# Surrogate-model predictions for possibly hypothetical materials (not simulated directly)

Calculations on the LaZr2Pd9(001) surface in P4/mmm, No. 123 with ML-GGA-PBEsol yield a surface energy of 1.6 J/m2.
Calculations on Li2ZnGeSe4 in I-4, No. 82 with ML-r²SCAN yield a formation energy of -0.9 eV/atom.
Calculations on amorphous Nb67Si24Hf9 oxide with ML-r2SCAN+rVV10 (remark: a learned potential made the glass) yield a Young's modulus of 66 GPa.
With ML-HSE, we obtain for the Cu9O2(NbO4)4(OH)2(-211) surface in P-1, No. 2 (from the bulk band edges) an ionization potential of 7.5 eV.
Calculations on the Ti2In5/germanium(111) contact with ML-r²SCAN yield an interface energy of 0.7 J/m².
With ML-r²SCAN, we obtain for the 1:2 ordered perovskite barium nickel niobate(01-13) surface an ionization potential of 5.4 eV.
Calculations on Sn-Al-Zn-O glass (cation ratio Sn:Al:Zn = 43:31:26) with ML-r²SCAN (remark: a learned potential made the glass) yield a static dielectric constant of 13.
Calculations on KV3Si2O9 in P63/mmc with ML-HSE yield an electronic permittivity of 3.4.
With ML-r²SCAN, we obtain for Zn2PtO4 in P4_322, No. 95 an electron effective mass of 1.1 m_e.
Calculations on Sr5V3O13 in P-6, No. 174 with ML-r²SCAN yield a formation energy of -3.0 eV/atom.
Calculations on AlCo6Si4Ni2 in R-3m with ML-r²SCAN yield an estimated band gap of 0.0 eV.
With ML-r²SCAN, we obtain for Te3Ni4Ga2 in C2/m, No. 12 a resistivity at 300 K of 41 μΩ cm.
With ML-r²SCAN, we obtain for Al-Mg-Sc-Si-O glass (cation ratio Al:Mg:Sc:Si = 56:26:9:9) (remark: a learned potential made the glass) a formation energy of -3.1 eV/atom.
Calculations on the Ti5RuRh4(103) surface in P4/mmm, No. 123 with ML-r²SCAN yield a surface energy of 2.1 J/m2.
Calculations on a cobalt monosilicide (110) (P2_13) contact on Y2MoO6(100) (C2/c) with ML-r2SCAN+rVV10 with HSE06 band edges (remark: this method failed a lab check) yield an electron barrier of 0.5 eV.
Calculations on the (11-20) surface of SrZn2(AsO4)2 in R32 (from the bulk band edges) with ML-r²SCAN yield an ionization potential of 8.0 eV.
With ML-r²SCAN, we obtain for the SrCaSn2O6(101) surface in Cmcm, No. 63 an ionization potential of 5.5 eV.
With ML-r²SCAN, we obtain for the Mg2Ga2Al2As4SeS(11-20) surface in P3m1, No. 156 an ionization potential of 5.5 eV.
With ML-r²SCAN, we obtain for the CaBi2/germanium(111) contact an interface energy of 0.0 J/m².
With ML-r2SCAN with HSE06 band edges, we obtain for H in an interstitial position (H_i) in Zn2GeSiP4 in I-4, No. 82 (under the most favorable growth conditions for the defect) (remark: further charges may be stable) a formation energy with Fermi level in mid gap of 1.8 eV.
With ML-r²SCAN, we obtain for BiLaBr6 in R-3 an estimated band gap of 3.7 eV.
Calculations on (Dy,Ag)Ox-inserted amorphous SiO2/HfO2 (inserted cations: 75% Dy, 25% Ag) with ML-r²SCAN (remark: a learned potential made the glass; this method failed a lab check; the HfO2 is largely crystalline) yield a threshold shift of -0.69 V.
With ML-r2SCAN+rVV10, we obtain for WMoTe3O in P-6m2, No. 187 a bulk modulus of 52 GPa.
With ML-r2SCAN+rVV10, we obtain for the CuAu(101)/rhombohedral trifluoride-structured aluminum fluoride (01−12) interface (remark: this method failed a lab check) a work of separation of 0.4 J/m².